A fitted model's guesses (not first-principles results).

PdTe2 on SiGe(001) / ML-r2SCAN with HSE06 band edges (remark: this method failed a lab check) / n-type Schottky barrier height: 0.65 eV
Sr2MgAuP2 [P-6m2] / ML-r²SCAN / ρ(300 K): 57 μΩ·cm
YSb/Ge(110) Schottky contact / ML-r²SCAN / specific interfacial energy: 0.60 J m-2
HgxMg1−xS (x = 0.125)–AlAs1−xSbx (x = 0.75) heterointerface, pseudomorphic on Ge(110) / ML-HSE06 + SOC (remark: this method failed a lab check) / conduction band step from Hg0.125Mg0.875S to AlAs0.25Sb0.75: -0.03 eV
Cu3Au(111) on top of HfO2(100) (polar orthorhombic hafnia type) / ML-r2SCAN+rVV10 with HSE06 band edges / n-type Schottky barrier height: 1.94 eV
La10Al5Si9B6 [P-6m2] / ML-r²SCAN / plasma frequency: 2.29 eV
cubic ZrO2(110)/CaGeN2(110) interface / ML-r2SCAN+rVV10 with HSE06 band edges / valence band step from CaGeN2 to ZrO2: -1.70 eV
Ba2Bi2O7 [Imma], interstitial hydrogen (H_i) / ML-r2SCAN with HSE06 band edges (remark: further charges may be stable) / (+/0) thermodynamic transition level above the valence band edge: 1.41 eV
HfPt2Pd [P4/mmm] / ML-r²SCAN / heat of formation: -1.08 eV atom⁻¹
Al0.6Ba0.18Si0.18La0.04OxNy glass (N/(N+O) = 0.22) / ML-r2SCAN+rVV10 (remark: a learned potential made the glass) / ρ: 3.73 g cm⁻³
TiAl(101) on top of ζ-Fe2N-structured Mo2C(110) / ML-r2SCAN+rVV10 (remark: this method failed a lab check) / W_sep: 4.21 J m-2
Zr6Ni23 [Fm-3m] / ML-r²SCAN / average linear thermal expansion coefficient at room temperature: 9.8 ppm/°C
CrRhO3 [R3c], neutral vacant oxygen site (Va_O), O-rich / ML-r²SCAN / ΔEf: 4.05 eV
WS2 monolayer on a Tl(0001) electrode / ML-r2SCAN+rVV10 / work per unit area to rigidly separate the interface: 0.44 J m-2
Ni2AuGa [P6_3/mmc] / ML-r²SCAN / estimated Eg: 0.00 eV
ScH11C11N10 [P2_1] / ML-r2SCAN+rVV10 / valence-band hole effective mass: 9.5 m0
Nb31Sb16Se25Te28 glass / ML-r2SCAN+rVV10 (remark: a learned potential made the glass) / modulus of elasticity in tension: 41.4 GPa
MgF2 [P-3m1] / ML-HSE06+D3 / estimated Eg: 9.36 eV
NaHgF3 [P2_13], (1 1 0)-oriented surface / ML-r²SCAN / γ_surf: 0.36 J m-2
BeGeP2 [I-42d], oxygen-on-phosphorus substitution (O_P), in the growth that favours it most / ML-r2SCAN with HSE06 band edges (remark: further charges may be stable) / E_form (EF at midgap): 3.61 eV
amorphous Ti72Sr16Fe12 oxynitride with 54% N / ML-r2SCAN+rVV10 (remark: a learned potential made the glass) / ρ: 4.33 g cm⁻³
S in Au at 450 K / ML-r²SCAN / free energy of grain boundary segregation: -0.71 eV
Lu2MnZnWO8 [R-3] / ML-r2SCAN+U and HSE06 / static εr: 23.8
MgRuO4 [Pnc2] / ML-r²SCAN (remark: without LO-TO splitting) / top zone-centre optical mode: 764 cm^-1
BiOBr monolayer on an AuIn2(111) electrode / ML-r2SCAN+rVV10 / work per unit area to rigidly separate the interface: 0.28 J m-2
AlAs1−xSbx (x = 0.25)–InxGa1−xAs (x = 0.5625) heterointerface, pseudomorphic on GaAs(001) / ML-HSE06 + SOC (remark: this method failed a lab check) / conduction band step from AlAs0.75Sb0.25 to In0.5625Ga0.4375As: -0.46 eV
Y12Te10Se3S5 [P6_3mc] / ML-r²SCAN / compression modulus: 48.0 GPa
Cr2GeO4 [Fddd], (111) surface, from the bulk band edges / ML-HSE / ionization energy: 5.62 eV
Sr2TaN3 [Cmc2_1] / ML-HSE / high-frequency dielectric constant ε∞: 4.70
Hf2Tl4SnO9 [Cmcm] / ML-r2SCAN+rVV10 / estimated Eg: 1.32 eV
Li2MgAl20 [Cmmm], (001) surface / ML-r²SCAN / γ_surf: 0.85 J m-2
monolayer PbI2 on Pd(111) / ML-r2SCAN+rVV10 / work per unit area to rigidly separate the interface: 1.11 J m-2